Calculated results with some random noise added

- 4H-SiC (P63mc), Mg_Si-V_Si complex: approximate HSE06 (remark: Mg_Si–v_Si(-3) can rearrange into a lower defect; Mg_Si–v_Si(-4) may not be converged; Mg_Si–v_Si can rearrange into a lower defect) ε(-3/-4) referenced to the valence band edge 3.28 eV
- bixbyite In2O3 (Ia-3), Al at a site normally held by In and substitutional N on the O site side by side: approximate HSE06 +2/+1 level relative to the VBM 1.77 eV
- hexagonal La2O3, single Zr atom replacing La directly beside Sr on the La sublattice: approximate HSE06 (remark: the host may rearrange around Sr_La–Zr_La(-1)) transition level above valence band (0/-1) 4.96 eV
- bulk 2H-MoS2, N atom occupying a S site: approximate HSE06 transition level for 0/-1 relative to the VBM 0.01 eV
- HfO2 (Pca21), La-on-Hf substitution as a nearest neighbour of Mg occupying one Hf site: approximate HSE06 (remark: the host may rearrange around La_Hf–Mg_Hf(+2); the host may rearrange around La_Hf–Mg_Hf(+1)) transition level above valence band (+2/+1) 0 eV
- 2H-WS2, N on S's site: approximate HSE06 transition level above valence band (0/-1) -0.08 eV
- Hf0.5Zr0.5O2 in hafnia's polar orthorhombic form, with Hf and Zr in alternate (001) planes, nearest-neighbour configuration of one N atom in place of a host O atom and a single Mg atom replacing Hf: approximate HSE06 -1/-3 ionization level above the VBM 2.3 eV
- wurtzite GaN, Ca atom occupying a Ga site paired with a vacancy on the N site: approximate HSE06 +1/0 thermodynamic level (from VBM) 0.68 eV
- β-Ga2O3, Al on Ga's site next to Mg on Ga's site: approximate HSE06 +1/0 ionization level above the VBM 1.08 eV
- α-Al2O3, Cu_i interstitial beside a Mg_Al substitution: approximate HSE06 (remark: Mg_Al–Cu_i can rearrange into a lower defect) (+1/0) level measured from the valence band maximum 3.02 eV
- monoclinic ZrO2 (P21/c), Ga occupying one Zr site with a single Nb atom replacing Zr as its nearest neighbour: approximate HSE06 transition level above valence band (-1/-2) 4.36 eV
- zircon-type HfSiO4, complex of aluminum replacing a silicon atom and an Al_Si substitution: approximate HSE06 (remark: the host may rearrange around Al_Si–Al_Si(+2); the host may rearrange around Al_Si–Al_Si(+1)) ε(+2/+1) referenced to the valence band edge -0.25 eV
- α-quartz SiO2, N_O-N_O complex: approximate HSE06 (remark: the host may rearrange around N_O–N_O(+2)) +2/+1 charge-state transition energy above the VBM 0.87 eV
- β-Si3N4 (P63/m), B on Si's site next to Ge on Si's site: approximate HSE06 0/-1 thermodynamic level (from VBM) 1.13 eV
- rutile SnO2 (P42/mnm), 1NN complex of Zn occupying one Sn site with the Nb-on-Sn substitution: approximate HSE06 position of the 0/-1 level above the VBM 0.29 eV
- silicon, Sb_Si-Te_Si pair: approximate HSE06 transition level above valence band (+1/0) 0.95 eV
- zinc-blende ZnTe, Cl_Te substitutional defect as a nearest neighbour of Al substituting for Zn: approximate HSE06 (remark: the host may rearrange around Al_Zn–Cl_Te(0); Al_Zn–Cl_Te(-2) can rearrange into a lower defect; the host may rearrange around Al_Zn–Cl_Te(-2); Al_Zn–Cl_Te can rearrange into a lower defect) transition level for 0/-2 relative to the VBM 1.64 eV
- h-BN, boron vacancy: approximate HSE06 (remark: v_B can rearrange into a lower defect) transition level above valence band (-1/-2) 3.37 eV
- wurtzite AlN (P63mc), first-neighbour pair formed by the Zr-on-Al substitution and one Ca atom in place of a host Al atom: approximate HSE06 ε(0/-1) referenced to the valence band edge 5.21 eV
- zinc-blende GaAs (F-43m), vacant Ga site: approximate HSE06 (remark: v_Ga can rearrange into a lower defect) ε(0/-1) above the valence band maximum 0.58 eV
- wurtzite ZnO (P63mc), nearest-neighbor pair of magnesium substituting for zinc and substitutional silver on the zinc sublattice: approximate HSE06 location of ε(+1/0) above the valence band edge 0.05 eV